Surrogate-model predictions

Ta(110) [Im-3m] covered by ZrMo2(111) [Fd-3m] | estimated r²SCAN+rVV10 | work of separation 5.7 J/m²
HfMo2(111) [Fd-3m] covered by Nb4AlC3(0001) [P6_3/mmc] | estimated r²SCAN+rVV10 | work of separation 5.71 J/m²
TiO2(101) [P4_2/mnm] covered by Ti2AlN(0001) [P6_3/mmc] | estimated r²SCAN+rVV10 (remark: this method failed a lab check: work of separation) | work of separation 3.61 J/m²
Ti3InN(100) [Pm-3m] covered by InTe(100) [Fm-3m] | estimated r²SCAN+rVV10 | work of separation 2.17 J/m²
Fd-3m Ti2C(100) on Pnma PdGe(101) | estimated r²SCAN+rVV10 | work of separation 2.67 J/m²
Nb3Te(111) [Pm-3n] covered by CoPt(100) [P4/mmm] | estimated r²SCAN+rVV10 | work of separation 4.87 J/m²
RbTbSe2(10-14) [R-3m] covered by Ru7B3(11-20) [P6_3mc] | estimated r²SCAN+rVV10 (remark: this method failed a lab check: work of separation) | work of separation 1.56 J/m²
K2Te(111) [Fm-3m] covered by Pd2Ge(11-21) [P-62m] | estimated r²SCAN+rVV10 (remark: this method failed a lab check: work of separation) | work of separation 0.57 J/m²
Mo(111) [Im-3m] covered by HfW2(100) [Fd-3m] | estimated r²SCAN+rVV10 | work of separation 5.08 J/m²
interface between Cu(111) and wurtzite-type AlN(11−20) | estimated r²SCAN+rVV10 (remark: this method failed its lab check) | work of separation 1.8 J/m²
SrNb2O6(010) [P2_1/c] covered by CdSe(110) [F-43m] | estimated r²SCAN+rVV10 | work of separation 0.53 J/m²
I41md NbAs(101) on Pm-3m MgAg(111) | estimated r²SCAN+rVV10 | work of separation 1.98 J/m²
Li2S(111) [Fm-3m] covered by Co2MnGa(111) [Fm-3m] | estimated r²SCAN+rVV10 (remark: this method failed a lab check: work of separation) | work of separation 1.58 J/m²
R-3m KSmS2(10-14) on Cmc21 BaMgF4(010) | estimated r²SCAN+rVV10 | work of separation 0.7 J/m²
Ta6S(100) [C2/c] covered by Cu(100) [Fm-3m] | estimated r²SCAN+rVV10 | work of separation 3.25 J/m²
Pm-3n Mo3Si(111) on Pnma ZrGe(001) | estimated r²SCAN+rVV10 | work of separation 3.52 J/m²
AgScO2(11-20) [R-3m] covered by Co(10-10) [P6_3/mmc] | estimated r²SCAN+rVV10 (remark: this method failed a lab check: work of separation) | work of separation 1.35 J/m²
interface between Zn(0001) and ilmenite-type ZnTiO3(0001) | estimated r²SCAN+rVV10 (remark: this method failed a lab check: a work of adhesion's change between two substrates) | work of separation 0.97 J/m²
Al(100) [Fm-3m] covered by Ni3Si(100) [Pm-3m] | estimated r²SCAN+rVV10 | work of separation 4.94 J/m²
ZnS(110) [F-43m] covered by NdHg(110) [Pm-3m] | estimated r²SCAN+rVV10 (remark: this method failed a lab check: work of separation) | work of separation 1.64 J/m²
Ti(10-10) [P6_3/mmc] covered by V2B3(111) [Cmcm] | estimated r²SCAN+rVV10 | work of separation 5.21 J/m²
R32 Ni3Se2(11-20) on Fm-3m Th(110) | estimated r²SCAN+rVV10 | work of separation 4.22 J/m²
ZnAl2S4(100) [Fd-3m] covered by RbAlF4(001) [P4/mbm] | estimated r²SCAN+rVV10 | work of separation 0.18 J/m²
interface between Pt3Sn(111) and TaN-terminated TaN(0001) (ε-TaN type) | estimated r²SCAN+rVV10 (remark: this method has passed no lab check, and failed one on pairs that react) | work of separation 2.31 J/m²